Source of all values: a machine-learned model estimating the named method's output, not calculations or measurements. Some random noise has been added.

Next is the Ag(001)-on-polar orthorhombic hafnia-type ZrO2(100) interface carrying 9.7 atoms of Cl per square nanometre (remark: not checked against measurements), where surrogate r2SCAN puts the work of separation (relaxed separated slabs minus the joined interface, per unit area, with the impurity on its preferred side) at about 0.3 J/m².
Checked the surrogate HSE06 neutral binding energy (referenced to the two isolated neutral defects, positive if pairing is favoured) for Ge with one Na atom in place of a host Ge atom sitting right next to the C_i defect and got 3.0 eV.
Evaluating the segregation energy (dopant energy at the best interface site minus that inside the semiconductor) for an interstitial Mo atom located at the SiGe(001)/TiSi boundary (remark: an idealized interface) with surrogate r2SCAN gives about -2.1 eV.
Modelling a complex of interstitial Na and the F-on-C substitution at nearest-neighbour separation in SiC (F-43m) with surrogate HSE06, one finds that the neutral-state binding energy is 3.14 eV.
Estimated binding energy (drop in energy from two distant neutral defects to one neutral pair) for a complex of an interstitial Ag atom and the Li_Si substitutional defect at nearest-neighbour separation in SiGe (F-43m) (surrogate HSE06): 3.06 eV.
Within surrogate HSE06, the defect-defect binding energy for the first-neighbour pair formed by one O atom in an interstitial position and an extra Nb atom between lattice sites in GeO2 (P3121) (remark: all defects neutral) comes to 5.5 eV.
Density functional theory with surrogate HSE06 puts the binding energy for P at a site normally held by Si directly beside one Cu atom in place of a host Si atom in SiGe, ordered as zinc blende (the real alloy is random) (remark: all defects neutral) at 1.1 eV.
